Estimates, from a fitted model

# ML-estimated heat conductivity [W/(cm K)]; ML-estimated Debye temperature θ_D [K]; ML-estimated isotropic shear modulus [GPa]; ML-estimated Young modulus [GPa]; ML-estimated bulk modulus K [gigapascals]
YbCd<sub>2</sub>Bi<sub>2</sub> 0.0195 142 17.4 46.5 43
S<sub>5</sub>Zr 0.0409 227 14.2 35.0 23
InCuSO 0.0263 272 32.4 85 90
Cs<sub>2</sub>Cd<sub>3</sub>S<sub>4</sub> 0.0089 177 13.2 34.4 27
FeCuO<sub>1.95</sub>S<sub>0.05</sub> 0.062 408 43.3 117 140
lutetium gallium garnet 0.074 505 90 234 180
RbPSnS4 0.0086 187 10.0 24.5 16
Li8GeS6 0.0301 423 23.1 58 39
AgYS<sub>2</sub> 0.0117 244 22.5 60 61
NaHg<sub>3</sub>As<sub>2</sub>Cl<sub>3</sub> (C2/c, no. 15) 0.0055 152 11.9 31.1 27
EuS<sub>3</sub> 0.0249 251 24.5 61 46
magnesium metastannate 0.115 565 87 228 160
NiHg3(OF2)2 0.0119 192 20.7 56 90
In1.33Ag0.67Se2.65 0.0112 167 14.4 37.6 33
NiNb<sub>3</sub>Te<sub>6</sub> (P6<sub>3</sub>22, no. 182) 0.0179 204 32.4 83 59
NaGaSi<sub>3</sub>O<sub>8</sub> 0.0236 479 32.1 80 59
Cu<sub>3</sub>NbS<sub>3.66</sub>Se<sub>0.34</sub> (P-43m, no. 215) 0.0317 289 26.0 64 45
ScCoPt (F-43m, no. 216) 0.107 287 63 176 170
CrNiO 0.076 417 68 177 160
Ag<sub>2</sub>Hg<sub>7</sub>P<sub>8</sub>Ir<sub>6</sub> 0.053 212 41.1 110 120
Nd2Sc3O2F11 0.0226 415 48.4 129 100
LiCdSbS4 0.0142 223 14.0 36.3 30
ZrCaP 0.150 358 43.5 111 72
HoTaSe (Pnma, no. 62) 0.085 235 47.7 124 100